formula & method & remark & shift in threshold voltage [V] \\
\hline
amorphous SiO2/HfO2 with a mixed-oxide dipole layer (50% Pr, 50% Sc) & ML-r2SCAN & a learned potential made the glass; this method failed a lab check; the HfO2 is largely crystalline & -0.401 \\
amorphous SiO2/HfO2 with an oxide layer of 50% Ca and 50% Sm & ML-r2SCAN & a learned potential made the glass; this method failed a lab check; the HfO2 is largely crystalline & -0.722 \\